Wherever a method is named below, the value is a machine-learned estimate of what it would give, not a calculation or measurement. Some random noise has been added.

The interfacial segregation energy that ML-predicted r²SCAN assigns to an extra iron atom between lattice sites at the plane of contact between Mg (hcp) and Ge(100) (remark: an idealized interface) is about -2.1 eV.
The ML-predicted HSE06 functional places the E$_{bind}$ for neutral pair from neutral constituents (> 0 is attractive) for a native oxygen interstitial next to silver on the hafnium site in zircon-type hafnium silicate at about 0.8 eV.
If you need the pair binding energy (neutral pair from neutral constituents, positive if bound) for Nb_Ge-Y_Ge in diamond-cubic Ge (No. 227), ML-predicted HSE06 gives about 3.0 eV.
Next is Be(0001) on MoB2(10-14) with manganese at 0.44 monolayer coverage trapped beneath the film (remark: this method has passed no lab check, and failed one on pairs that react), where ML-predicted r2SCAN+rVV10 puts the separation energy per unit area (after relaxation, impurity kept on the side that minimizes the energy) at 4.8 J m-2.
For the Ag(111)/W-terminated WC(0001) boundary decorated with 5.9e14 hydrogen atoms per square centimetre (remark: not checked against measurements), the ML-predicted r²SCAN relaxed separation work is about 1.8 J m-2.
Estimated segregation energy (energy change on moving the dopant from inside the semiconductor to its most stable interface site) for the Zn_i defect at the boundary between Si(110) and a film of Zr3Au (relaxed from COD 1510331) (remark: an idealized interface) (ML-predicted r²SCAN): -1.7 eV.
The ML-predicted r²SCAN functional places the relaxed separation energy per unit area for the Ni(001)/Pd-terminated PdCoO2(0001) stack with 11.5 atoms of sulfur per square nanometre between the layers (remark: not checked against measurements) at 2.6 J m-2.
Applied to the nitrogen interstitial at the buried interface of ScGe-covered Ge(111) (remark: an idealized interface), ML-predicted r²SCAN gives the segregation energy (best interface site versus semiconductor bulk, negative values favour pile-up) as -2.94 eV.
